F$\bar{4}$3m boron arsenide (111)A covered by Fd$\bar{3}$m dititanium carbide (110), coincidence cell 3 by ML-r2SCAN+rVV10 with HSE06 band edges (remark: this method failed a lab check) -> hole barrier height 0.67 eV
Sr2Bi3Sn4Ge (P-4m2) by ML-r²SCAN -> estimated band-gap energy (incl. SOC) 0.00 eV
HfIn5N4 (C2/m) by ML-r²SCAN -> intensity reflection coefficient at 650 nm 49.1 %
K2MgCdAs2 (P-4m2) by ML-r2SCAN+rVV10 -> m$_{e}$* along c 0.204 m₀